{"compound": "Zr5Te4/Si(110) Schottky junction", "method": "ML-r2SCAN with HSE06 band edges", "remark": "this method failed a lab check", "φ_Bn [eV]": 0.44}
{"compound": "LaNi3 on InGaAs2(001)", "method": "ML-r2SCAN with HSE06 band edges", "remark": "this method failed a lab check", "φ_Bn [eV]": -0.43}
{"compound": "Mg2Au on GaN(000-1)", "method": "ML-r2SCAN with HSE06 band edges", "remark": "this method failed a lab check", "φ_Bn [eV]": 0.84}
{"compound": "PtGe on InGaP2(110)", "method": "ML-r2SCAN with HSE06 band edges", "remark": "this method failed a lab check", "φ_Bn [eV]": 0.97}
{"compound": "Na/6H-SiC(000-1) Schottky junction", "method": "ML-r2SCAN with HSE06 band edges", "remark": "this method failed a lab check", "φ_Bn [eV]": 2.79}
{"compound": "ZrRh3/diamond(111) Schottky junction", "method": "ML-r2SCAN with HSE06 band edges", "remark": "this method failed a lab check", "φ_Bn [eV]": 4.19}
{"compound": "ScRh on GaAs(001)", "method": "ML-r2SCAN with HSE06 band edges", "remark": "this method failed a lab check", "φ_Bn [eV]": 0.41}
{"compound": "Sc3Si5/AlN(10-10) Schottky junction", "method": "ML-r2SCAN with HSE06 band edges", "remark": "this method failed a lab check", "φ_Bn [eV]": 2.30}
{"compound": "YGa6 on GaN(000-1)", "method": "ML-r2SCAN with HSE06 band edges", "remark": "this method failed a lab check", "φ_Bn [eV]": 0.73}
{"compound": "Be4B/AlSb(110) Schottky junction", "method": "ML-r2SCAN with HSE06 band edges", "remark": "this method failed a lab check", "φ_Bn [eV]": 0.73}
{"compound": "NbCr2 on InAlP2(110)", "method": "ML-r2SCAN with HSE06 band edges", "remark": "this method failed a lab check", "φ_Bn [eV]": 0.93}
{"compound": "LaPb3 on β-Ga2O3(001)", "method": "ML-r2SCAN with HSE06 band edges", "remark": "this method failed a lab check", "φ_Bn [eV]": 0.05}
{"compound": "La3In on 4H-SiC(0001)", "method": "ML-r2SCAN with HSE06 band edges", "remark": "this method failed a lab check", "φ_Bn [eV]": 1.09}
{"compound": "Cu2Sb on 3C-SiC(001)", "method": "ML-r2SCAN with HSE06 band edges", "remark": "this method failed a lab check", "φ_Bn [eV]": 0.39}
{"compound": "CoPt on GaN(10-10)", "method": "ML-r2SCAN with HSE06 band edges", "remark": "this method failed a lab check", "φ_Bn [eV]": 1.38}
{"compound": "Ni2In on InGaP2(001)", "method": "ML-r2SCAN with HSE06 band edges", "remark": "this method failed a lab check", "φ_Bn [eV]": 0.87}
{"compound": "Pd5B2/4H-SiC(000-1) Schottky junction", "method": "ML-r2SCAN with HSE06 band edges", "remark": "this method failed a lab check", "φ_Bn [eV]": 1.17}
{"compound": "TaPd2/Ga2AsSb(001) Schottky junction", "method": "ML-r2SCAN with HSE06 band edges", "remark": "this method failed a lab check", "φ_Bn [eV]": 0.15}
{"compound": "PdGa5/AlGaN2(0001) Schottky junction", "method": "ML-r2SCAN with HSE06 band edges", "remark": "this method failed a lab check", "φ_Bn [eV]": 1.73}
{"compound": "Ti2Pd/O-terminated diamond(110) Schottky junction", "method": "ML-r2SCAN with HSE06 band edges", "remark": "this method failed a lab check", "φ_Bn [eV]": 2.78}
{"compound": "MgLa/InGaP2(001) Schottky junction", "method": "ML-r2SCAN with HSE06 band edges", "remark": "this method failed a lab check", "φ_Bn [eV]": 0.49}
{"compound": "ScGa2 on Ge(001)", "method": "ML-r2SCAN with HSE06 band edges", "remark": "this method failed a lab check", "φ_Bn [eV]": 0.28}
{"compound": "PdSn4/AlGaN2(000-1) Schottky junction", "method": "ML-r2SCAN with HSE06 band edges", "remark": "this method failed a lab check", "φ_Bn [eV]": 2.24}
{"compound": "Zr2Rh/CdS(0001) Schottky junction", "method": "ML-r2SCAN with HSE06 band edges", "remark": "this method failed a lab check", "φ_Bn [eV]": -0.38}
{"compound": "La3Se4/O-terminated diamond(111) Schottky junction", "method": "ML-r2SCAN with HSE06 band edges", "remark": "this method failed a lab check", "φ_Bn [eV]": 3.73}
{"compound": "HfSi2/diamond(111) Schottky junction", "method": "ML-r2SCAN with HSE06 band edges", "remark": "this method failed a lab check", "φ_Bn [eV]": 3.98}
{"compound": "CaSi2/c-BN(110) Schottky junction", "method": "ML-r2SCAN with HSE06 band edges", "remark": "this method failed a lab check", "φ_Bn [eV]": 2.02}
{"compound": "RhSb on AlGaN2(0001)", "method": "ML-r2SCAN with HSE06 band edges", "remark": "this method failed a lab check", "φ_Bn [eV]": 1.45}
{"compound": "HfSi/c-BN(001) Schottky junction", "method": "ML-r2SCAN with HSE06 band edges", "remark": "this method failed a lab check", "φ_Bn [eV]": 3.26}
{"compound": "Cu2Sb/Ge(111) Schottky junction", "method": "ML-r2SCAN with HSE06 band edges", "remark": "this method failed a lab check", "φ_Bn [eV]": 0.58}
{"compound": "ScIn3/c-BN(001) Schottky junction", "method": "ML-r2SCAN with HSE06 band edges", "remark": "this method failed a lab check", "φ_Bn [eV]": 2.99}
{"compound": "YRh2 on CdS(10-10)", "method": "ML-r2SCAN with HSE06 band edges", "remark": "this method failed a lab check", "φ_Bn [eV]": -0.06}